Compound, Symmetry, System, Functional, Remark, Result
CaHf3N4, Pm-3m, -, ML-r²SCAN, -, r2SCAN plasma frequency 6.65 eV
Ba2InGaO5, Imma, "Ca on Ba's site, in the growth that favours it most", ML-r²SCAN with HSE06 band edges, further charges may be stable, E_form (EF at midgap) 0.66 eV
Ru3Sr7O2, I4/mmm, (1 1 0) surface, ML-r²SCAN+rVV10, -, WF 2.44 eV
CaKP, P4/nmm, (0 0 1) surface, ML-r²SCAN, -, surface energy σ 0.25 J/m2
NpRbS2, P63/mmc, -, ML-r²SCAN+rVV10, -, hole effective mass 1.08 mₑ
Pd(001)/ZnTiO3(10−14), -, -, ML-r²SCAN+rVV10 with HSE06 band edges, -, electron barrier height 1.86 eV
MgY3Pd3, Cmmm, -, ML-r²SCAN, -, ΔHf -0.77 eV atom⁻¹
Ga6Au8Cu3Y2, R-3m, -, ML-GGA-PBEsol, -, modulus of rigidity (G) 28.9 GPa